NdPdSi2 (space group Cmcm); ML-r2SCAN meta-GGA; elastic constant C13 86 GPa
Nb3Ga3Cu3Sn6Mo5 (space group Pmc21); ML-r2SCAN meta-GGA; max. plasma freq. 3.01 eV
Bi2MnF12 (space group P-1); ML-r2SCAN+rVV10; predicted bandgap volume deformation potential α_V 1.25 eV
Si3Se5S (space group P21/c); ML-HSE06 hybrid DFT; predicted direct band gap 3.34 eV
PdGa (space group Pmma); ML-r2SCAN meta-GGA; ρ_0λ product 11.8 ×10⁻¹⁶ Ω m²
Sr2Mg4Sn6Bi9Pb3 (space group Amm2); ML-r2SCAN+rVV10; daylight transmittance of a 10 nm film 16.5 %
Pu6Sc6Ga2Co5Rh (space group I-4m2); ML-r2SCAN meta-GGA; plasmonic FOM (−Re ε/Im ε) at 633 nm 0.02
CeCoSi2 (space group Cmcm); ML-r2SCAN meta-GGA; width of the energy range where the principal components of Re ε differ in sign 0.000 eV
SrVCrIn2F10 (space group P312); ML-r2SCAN+U; arithmetic mean of the phonon frequencies 239 1/cm
CsNaO (space group I4/mmm); ML-r2SCAN+rVV10 shifted to the HSE06 gap; optical absorption coefficient for vertical transitions at a wavelength of 589 nm 0.0 per μm
YWBO6 (space group P21); ML-HSE06 hybrid DFT; reflectivity below the band gap 0.093
Al2TaSbO8 (space group Cmmm); ML-r2SCAN shifted to the HSE06 gap; optical absorption coefficient for vertical transitions at a wavelength of 589 nm 0.0 per μm
Ag2Al5 (space group C2/m); ML-r2SCAN meta-GGA; α_s (opaque sample) 16.7 %
Er3PtC (space group I4/mcm); ML-r2SCAN meta-GGA; max. plasma freq. 2.80 eV
NbSiTeS3 (space group P3m1); ML-r2SCAN+rVV10; interband imaginary permittivity ε″ at 3 eV 7.16
Sr4PdAl3 (space group Pmm2); ML-r2SCAN meta-GGA; max. plasma freq. 3.73 eV
O4Nb5Cu (space group P4/mmm); ML-r2SCAN meta-GGA; elastic constant C11 410 GPa
W5Au4Cu (space group R-3); ML-r2SCAN meta-GGA; electronic density of states at the Fermi level N(E_F) 0.469 per eV per atom
FrBrCl2 (space group R-3m); ML-r2SCAN+rVV10; effective hole mass parallel to the ab plane 3.3 mₑ
HfMg3Ag2 (space group P4/mmm); ML-r2SCAN meta-GGA; imaginary part of the dielectric function at 633 nm 20.2
Sr2PdAuNb2 (space group P-6m2); ML-r2SCAN+rVV10; atomization energy per atom 4.47 eV atom⁻¹
La3Sc2CuSe6S2 (space group Pbca); ML-r2SCAN+rVV10; A_U 0.162
Be4MgNb3C8 (space group R-3m); ML-r2SCAN meta-GGA; atomization energy per atom 6.17 eV atom⁻¹
FeSi4As4 (space group P1), P on As's site; ML-HSE06 hybrid DFT (remark: further charges may be stable); (0/−1) CTL below the CBM 0.24 eV